{"formula": "Al2Be3Hg3Cu3BTe12", "sg": "I-4", "case": "Cl_i", "xc": "an ML model of the study of a defect (r2SCAN, against HSE06's band edges)", "remark": "further charges may be stable", "defect's formation energy in mid-gap, under the growth that favours it [eV]": 2.38}
{"formula": "interface of GaP with Al0.875Ga0.125As0.8125Sb0.1875 on a (001) Si0.3125Ge0.6875 substrate", "xc": "ML-HSE06 + SOC", "remark": "this method failed a lab check", "hole barrier from the first layer into the second [eV]": -0.23}
{"formula": "Al15In6Ga5Ag4", "sg": "Immm", "xc": "ML-optB86b-vdW", "estimated band gap [eV]": 0.00}
{"formula": "cubic PbTe (110) grown on kesterite Cu2ZnSnS4 (100)", "xc": "ML-r2SCAN+rVV10 with HSE06 band edges", "valence offset (film less substrate) [eV]": 0.44}